Properties predicted by machine learning for materials that may not exist (not first-principles results):

Q: What does ML-r²SCAN give for Al5In6Ga9O15 in P1?
A: The predicted band gap Eg is 0.0 eV.

Q: What does ML-r²SCAN give for amorphous 38.9Al2O3·41.7SiO2·19.4TiO2 (remark: a learned potential made the glass)?
A: The energy of formation per atom is -3.1 eV per atom.

Task: estimate the ML-r²SCAN result for amorphous 61.2In2O3·27.6SiO2·11.2Ga2O3 (remark: a learned potential made the glass).
Answer: static dielectric constant 14

Task: estimate the ML-HSE result for Ra2Na3NpV4O14 in Aea2.
Answer: predicted band gap Eg 1.9 eV

Task: estimate the ML-r²SCAN+rVV10 result for R-3m RbDyO2(0001) on F-43m AlP(110) (remark: this method failed a lab check).
Answer: work of separation per unit area 0.3 J/m^2

Task: estimate the ML-HSE06+SOC result for the Si1−xGex (x = 0.0625)/Si1−xGex (x = 0.96875) interface grown on AlAs0.8125P0.1875(001) (remark: this method failed a lab check).
Answer: barrier height for holes going from Si0.9375Ge0.0625 to Si0.03125Ge0.96875 -0.6 eV

Q: What does ML-r²SCAN give for Sc2GeSe2 in P4/nmm?
A: The shear modulus is 50 GPa.

Task: estimate the ML-HSE result for La8RuV7O32 in P1.
Answer: predicted band gap Eg 2.6 eV

Q: What does ML-r²SCAN give for LiGa3SnN4 in Cm?
A: The shear modulus is 75 GPa.

Q: What does ML-r²SCAN+rVV10 with HSE06 band edges give for P6/mmm ScB2(10-11) on R-3m MgCN2(01-12) (remark: this method failed a lab check)?
A: The n-type Schottky barrier height is 1.9 eV.

Q: What does ML-r²SCAN+rVV10 with HSE06 band edges give for Co at the Zn position (Co_Zn) in Zn3In2Se6 in R3 (Δμ at the growth limit of lowest defect ΔHf) (remark: further charges may be stable)?
A: The defect formation energy at mid-gap is 0.1 eV.

Task: estimate the ML-r²SCAN result for a (11-1)-oriented Nb8C surface in P2_1.
Answer: surface energy σ 2.5 J/m^2

Task: estimate the ML-r²SCAN+rVV10 with HSE06 band edges result for the TiN(001)/CaMoO4(112) interface.
Answer: n-type Schottky barrier height 0.3 eV

Q: What does ML-r²SCAN+rVV10 give for the Sn(100)/rutile-structured GeO2(100) interface (remark: this method failed a lab check)?
A: The interface separation energy is 0.4 J/m^2.

Task: estimate the ML-r²SCAN result for 4H-SiC(0001) contacted by Ni2In3.
Answer: interfacial energy 1.7 J/m^2

Q: What does an ML model of a dielectric-dependent hybrid+SOC give for the β-(AlxGa1−x)2O3 (x = 0.25)/β-(AlxGa1−x)2O3 (x = 0.625) interface grown on β-Ga2O3(001) (remark: this method failed a lab check)?
A: The barrier height for holes going from β-Al0.5Ga1.5O3 to β-Al1.25Ga0.75O3 is 0.2 eV.